# Neural-network predictions for materials that may not exist (not first-principles results)

compound  symmetry  system  method  remark  formation energy with Fermi level at valence band top (charge -1) [eV]
GeS2  P42/nmc  N on S's site, in the growth that favours it most  ML-r2SCAN+rVV10 with HSE06 band edges  further charges may be stable  3.80
Cs2LiInF6  Fm-3m, #225  point defect v_{F}, at the chemical potential limit most favorable to the defect  ML-r2SCAN with HSE06 band edges  further charges may be stable  7.67
SiO(SO3)  Pnma  S vacancy, in the growth that favours it most  ML-r2SCAN with HSE06 band edges  further charges may be stable  7.36
Cd3BeTe4  I-42m  F on Te's site, in the growth that favours it most  ML-r2SCAN+rVV10 with HSE06 band edges  further charges may be stable  3.39
ruthenium disulfide  Pa-3, #205  point defect Br_{S}, at the chemical potential limit most favorable to the defect  ML-r2SCAN with HSE06 band edges  further charges may be stable  4.34
BaAl2Ge2O8  C2/c  interstitial H, in the growth that favours it most  ML-r2SCAN with HSE06 band edges  further charges may be stable  6.32
BaAl2(P2O7)2  P-1  Si on Al's site, in the growth that favours it most  ML-r2SCAN with HSE06 band edges  further charges may be stable  9.43
Ba2MgAs2  Cmc21, #36  point defect N_{As}, at the chemical potential limit most favorable to the defect  ML-r2SCAN+rVV10 with HSE06 band edges  further charges may be stable  3.27
magnesium orthosilicate  Cmc21, #36  point defect H_{i}, at the chemical potential limit most favorable to the defect  ML-r2SCAN with HSE06 band edges  further charges may be stable  7.40
Ga7BN8  Cm, #8  point defect Be_{B}, at the chemical potential limit most favorable to the defect  ML-r2SCAN with HSE06 band edges  further charges may be stable  1.34
Y3InSe6  Cmc21  Au on Y's site, in the growth that favours it most  ML-r2SCAN with HSE06 band edges  further charges may be stable  2.30
Cs3Ag3As2  R-3m, #166  point defect v_{Ag}, at the chemical potential limit most favorable to the defect  ML-r2SCAN+rVV10 with HSE06 band edges  further charges may be stable  2.14